formula, space group, system, theory, result
AsP3Pd3Sb2, "Pbcn, orthorhombic", (100) facet, an ML model of the study of adsorption in HSE06+D4 (starting from r2SCAN's structures), CO adsorption energy (HSE06+D4) -0.6 eV
La4Bi3As, Cmmm, (131) surface, ML-RPBE, hydrogen adsorption energy calculated with the RPBE functional 0.4 eV
BaAg3Se3, P63/m, (10-11) surface, an ML model of the study of adsorption in HSE06+D4 (starting from r2SCAN's structures), CO adsorption energy (HSE06+D4) -0.5 eV
AgCuGaInTe4, "I-4, tetragonal", (100) facet, ML-r2SCAN meta-GGA, r²SCAN ΔE_ads(H) 0.1 eV
Cu3In2Pd4Rh8Tb, "P63mc, hexagonal", (10-11) facet, an ML model of the study of adsorption in HSE06+D4 (starting from r2SCAN's structures), sulfur adsorption energy E_ads at the HSE06-D4 level -2.5 eV
Cu6Gd8O39Ti9, "Pmn21, orthorhombic", (010) facet, ML-RPBE, hydrogen adsorption energy calculated with the RPBE functional -2.0 eV
FeGaHf, "Cmcm, orthorhombic", (151) facet, ML-RPBE, nitrogen adsorption energy calculated with the RPBE functional -1.6 eV
Au11V6O26, P-1, (1-20) surface, ML-r2SCAN meta-GGA, r²SCAN ΔE_ads(O) 2.6 eV